triclinic Ba<sub>2</sub>Ti<sub>18</sub>GePd<sub>2</sub>O<sub>43</sub> (space group P-1) by ML-r2SCAN => mean phonon frequency 382 cm-1
monoclinic Cu<sub>2</sub>CdSiAt<sub>4</sub> (space group Cc) by ML-r2SCAN => strongest infrared line's intensity 152 km/mol
Bi<sub>2</sub>TeO<sub>5</sub>(100) covered by Nb<sub>2</sub>GaC(0001) by ML-r²SCAN+rVV10 => shortest distance across 2.02 Å
monoclinic RbBaCrTe<sub>4</sub> (space group P2<sub>1</sub>/m) by ML-r²SCAN+rVV10 => net moment 0.061 μB per atom
Ca2CuZnGe2 (space group Pmm2) by ML-r2SCAN => absorption of a small sphere in water (400 to 700 nm) 18.4 μm²/μm³
tetragonal NaPbClF<sub>2</sub> (space group P4mm) by ML-r²SCAN+rVV10 shifted to the HSE06 gap => refractive index at long wavelengths 1.77
orthorhombic Mg<sub>3</sub>Co(041) slab (space group Cmcm) by ML-r2SCAN => tensile surface stress averaged over directions 0.76 N/m
orthorhombic Cr<sub>4</sub>TiO<sub>2</sub> (space group Cmcm), neutral O vacancy (V<sub>O</sub>) by ML-r2SCAN => change of the net moment by a vacancy 0.020 μB
tetragonal MgAs<sub>4</sub> (space group P4<sub>1</sub>2<sub>1</sub>2), S-for-As substitution (S<sub>As</sub>) by ML-HSE06 (remark: further charges may be stable) => transition level below conduction band (+1/0) 0.49 eV
hexagonal Ca<sub>2</sub>AsSn (space group P-6m2) by ML-r2SCAN => elastic constant (C33) 76 GPa
monoclinic Hg<sub>4</sub>AuGaO (space group C2) by ML-r2SCAN => resistivity times mean free path along best axis 21.9 ×10⁻¹⁶ Ω m²
B5RuO4 (space group P2/m) by ML-r2SCAN => density 4.05 g/cm³